Learned estimates of DFT results (not simulated directly)

Task: estimate the ML-r2SCAN result for a crystalline Hf3WN4/a-Al2O3 gate stack (remark: a learned potential made the glass; this method failed a lab check).
Answer: effective metal work function 4.9 eV

Task: estimate the ML-r2SCAN result for AuSr on amorphous HfSiO4 (remark: a learned potential made the glass; this method failed a lab check).
Answer: effective metal work function 3.7 eV

Q: What does ML-r2SCAN give for a largely disordered Pb3Zr/a-ZrO2 gate stack, with 4.5 interfacial O atoms per nm² (remark: a learned potential made the glass; this method failed a lab check)?
A: The effective metal work function is 4.0 eV.

Q: What does ML-r2SCAN give for a CrRh/a-Al2O3 gate stack, with 4.5 interfacial O atoms per nm² (remark: a learned potential made the glass; this method failed a lab check)?
A: The effective metal work function is 5.1 eV.

Q: What does ML-r2SCAN give for a crystalline WAlN2/a-SiO2 gate stack (remark: a learned potential made the glass; this method failed a lab check)?
A: The effective metal work function is 4.0 eV.

Q: What does ML-r2SCAN give for a Pb3Sc/a-HfSiO4 gate stack (remark: a learned potential made the glass; this method failed a lab check)?
A: The effective metal work function is 4.0 eV.

Q: What does ML-r2SCAN give for a Hf3Ta/a-HfO2 gate stack, with 4.5 interfacial O atoms per nm² (remark: a learned potential made the glass; this method failed a lab check)?
A: The effective metal work function is 3.5 eV.

Task: estimate the ML-r2SCAN result for a crystalline Ni3W/a-Al2O3 gate stack (remark: a learned potential made the glass; this method failed a lab check).
Answer: effective metal work function 4.5 eV

Q: What does ML-r2SCAN give for a crystalline Sn3NbC4/a-HfO2 gate stack, with 2 interfacial O atoms per nm² (remark: a learned potential made the glass; this method failed a lab check)?
A: The effective metal work function is 4.1 eV.

Task: estimate the ML-r2SCAN result for largely disordered Zr3Zn on amorphous ZrO2 (remark: a learned potential made the glass; this method failed a lab check).
Answer: effective metal work function 3.6 eV

Task: estimate the ML-r2SCAN result for a W3Lu/a-ZrO2 gate stack (remark: a learned potential made the glass; this method failed a lab check).
Answer: effective metal work function 3.6 eV

Task: estimate the ML-r2SCAN result for a crystalline Hf3WN4/a-Al2O3 gate stack, with 2 interfacial O atoms per nm² (remark: a learned potential made the glass; this method failed a lab check).
Answer: effective metal work function 4.0 eV

Q: What does ML-r2SCAN give for crystalline ScTa on amorphous ZrO2 with 7 O/nm² between them (remark: a learned potential made the glass; this method failed a lab check)?
A: The effective metal work function is 3.5 eV.

Q: What does ML-r2SCAN give for crystalline NiTa on amorphous Al2O3 (remark: a learned potential made the glass; this method failed a lab check)?
A: The effective metal work function is 4.1 eV.

Task: estimate the ML-r2SCAN result for a largely disordered Pb3Ru/a-Al2O3 gate stack (remark: a learned potential made the glass; this method failed a lab check).
Answer: effective metal work function 4.0 eV

Q: What does ML-r2SCAN give for MoZn on amorphous HfO2 (remark: a learned potential made the glass; this method failed a lab check)?
A: The effective metal work function is 3.8 eV.

Q: What does ML-r2SCAN give for a crystalline Ti3WN4/a-Al2O3 gate stack, with 7 interfacial O atoms per nm² (remark: a learned potential made the glass; this method failed a lab check)?
A: The effective metal work function is 5.9 eV.

Task: estimate the ML-r2SCAN result for an InMo/a-SiO2 gate stack (remark: a learned potential made the glass; this method failed a lab check).
Answer: effective metal work function 4.1 eV

Q: What does ML-r2SCAN give for a crystalline ReNi/a-ZrO2 gate stack (remark: a learned potential made the glass; this method failed a lab check)?
A: The effective metal work function is 4.3 eV.

Task: estimate the ML-r2SCAN result for a crystalline IrMo/a-ZrO2 gate stack (remark: a learned potential made the glass; this method failed a lab check).
Answer: effective metal work function 4.4 eV

Task: estimate the ML-r2SCAN result for FeW on amorphous HfSiO4 (remark: a learned potential made the glass; this method failed a lab check).
Answer: effective metal work function 4.3 eV

Q: What does ML-r2SCAN give for a largely disordered AlHf/a-ZrO2 gate stack, with 7 interfacial O atoms per nm² (remark: a learned potential made the glass; this method failed a lab check)?
A: The effective metal work function is 3.6 eV.

Task: estimate the ML-r2SCAN result for CuSn on amorphous ZrO2 with 7 O/nm² between them (remark: a learned potential made the glass; this method failed a lab check).
Answer: effective metal work function 4.9 eV

Q: What does ML-r2SCAN give for a Zr3Co/a-HfO2 gate stack, with 4.5 interfacial O atoms per nm² (remark: a learned potential made the glass; this method failed a lab check)?
A: The effective metal work function is 3.5 eV.

Q: What does ML-r2SCAN give for a Cu3Zr/a-Al2O3 gate stack (remark: a learned potential made the glass; this method failed a lab check)?
A: The effective metal work function is 3.9 eV.

Q: What does ML-r2SCAN give for a largely disordered LaRu/a-Al2O3 gate stack, with 4.5 interfacial O atoms per nm² (remark: a learned potential made the glass; this method failed a lab check)?
A: The effective metal work function is 3.1 eV.

Task: estimate the ML-r2SCAN result for a largely disordered V/a-HfSiO4 gate stack (remark: a learned potential made the glass; this method failed a lab check).
Answer: effective metal work function 4.0 eV

Q: What does ML-r2SCAN give for crystalline Mo3WC4 on amorphous Al2O3 (remark: a learned potential made the glass; this method failed a lab check)?
A: The effective metal work function is 4.2 eV.

Q: What does ML-r2SCAN give for Au3Ti on amorphous Al2O3 with 2 O/nm² between them (remark: a learned potential made the glass; this method failed a lab check)?
A: The effective metal work function is 4.7 eV.

Q: What does ML-r2SCAN give for an IrNb/a-SiO2 gate stack (remark: a learned potential made the glass; this method failed a lab check)?
A: The effective metal work function is 4.0 eV.

Task: estimate the ML-r2SCAN result for Ir3La on amorphous SiO2 (remark: a learned potential made the glass; this method failed a lab check).
Answer: effective metal work function 3.5 eV

Q: What does ML-r2SCAN give for crystalline Be3RhC4 on amorphous HfO2 (remark: a learned potential made the glass; this method failed a lab check)?
A: The effective metal work function is 3.9 eV.